Estimated by a model fitted to DFT

{"formula": "WSi2(001)/Y2BiO2(001)", "xc": "ML-estimated r2SCAN+rVV10", "separation work [J/m^2]": 2.78}
{"formula": "Pm-3m HoTl(111) on P-3m1 BaMg2P2(0001)", "xc": "ML-estimated r2SCAN+rVV10", "remark": "this method failed a lab check: work of separation", "separation work [J/m^2]": 1.37}
{"formula": "Im-3m K(111) on Fm-3m DyH2(111)", "xc": "ML-estimated r2SCAN+rVV10", "separation work [J/m^2]": 0.49}
{"formula": "LuMg(100)/FeCo(110)", "xc": "ML-estimated r2SCAN+rVV10", "separation work [J/m^2]": 3.43}
{"formula": "Ni3Se2(01-12)/RuAs2(001)", "xc": "ML-estimated r2SCAN+rVV10", "remark": "this method failed a lab check: work of separation", "separation work [J/m^2]": 1.24}
{"formula": "Ru2B3(10-10)/Cu(111)", "xc": "ML-estimated r2SCAN+rVV10", "separation work [J/m^2]": 3.65}
{"formula": "Y2C3(100)/Ba3TiS5(001)", "xc": "ML-estimated r2SCAN+rVV10", "remark": "this method failed a lab check: work of separation", "separation work [J/m^2]": 1.53}
{"formula": "Rh(110)/TiRe(111)", "xc": "ML-estimated r2SCAN+rVV10", "separation work [J/m^2]": 6.23}
{"formula": "Ru(0001) on an olivine-structured BeAl2O4(101) substrate", "xc": "ML-estimated r2SCAN+rVV10", "remark": "this method failed a lab check: a work of adhesion's change between two substrates", "ideal work of separation (W_sep) [J/m^2]": 1.48}
{"formula": "P63/mcm Sc5Si3(10-10) on Pm-3m VTc(110)", "xc": "ML-estimated r2SCAN+rVV10", "separation work [J/m^2]": 4.2}
{"formula": "P63/mmc Co(10-10) on Fm-3m LaTe(100)", "xc": "ML-estimated r2SCAN+rVV10", "separation work [J/m^2]": 2.06}
{"formula": "Pm-3m FeRh(100) on Fd-3m LuIr2(100)", "xc": "ML-estimated r2SCAN+rVV10", "separation work [J/m^2]": 4.54}
{"formula": "Fe4N(100)/Be(0001)", "xc": "ML-estimated r2SCAN+rVV10", "separation work [J/m^2]": 3.97}
{"formula": "TiB(101)/CoPt(101)", "xc": "ML-estimated r2SCAN+rVV10", "separation work [J/m^2]": 4.64}
{"formula": "VTc(110)/K3Sb(0001)", "xc": "ML-estimated r2SCAN+rVV10", "remark": "this method failed a lab check: work of separation", "separation work [J/m^2]": 0.86}
{"formula": "P6/mmm CoSn(10-10) on R-3c LaCuO3(01-12)", "xc": "ML-estimated r2SCAN+rVV10", "separation work [J/m^2]": 3.67}